Surrogate-model predictions for possibly hypothetical materials (not first-principles results)

Ba2PdAg2 [C2/m, #12] by ML-DFT (r2SCAN) → shear elastic modulus 13.7 GPa
LaAgAlGa2 [I-4m2] by ML-DFT (r2SCAN) → shear elastic modulus 52 GPa